formula  space group  theory  result
GaV4Ni5  P4/mmm  ML-r2SCAN  plasma frequency 4.21 eV
tetragonal Hf5Sc6Al15V4  P-4, tetragonal  ML-r2SCAN  plasma frequency 1.57 eV
tetragonal CaHf4Te4As3Se3  P4/n, tetragonal  ML-r2SCAN  Drude plasma frequency calculated with r2SCAN 3.57 eV
LaCu2Mn  P63/mmc  ML-r2SCAN  plasma frequency 3.52 eV
monoclinic ScTi5N6  C2/m, monoclinic  ML-r2SCAN  plasma frequency 5.98 eV
Sr4PtRh2Au  Cm  ML-r2SCAN  plasma frequency 2.50 eV
orthorhombic Ti5AlSb3  Pnma, orthorhombic  ML-r2SCAN  plasma frequency 1.77 eV
tetragonal Ca3Ag2  P4/mbm, tetragonal  ML-r2SCAN  plasma frequency 3.81 eV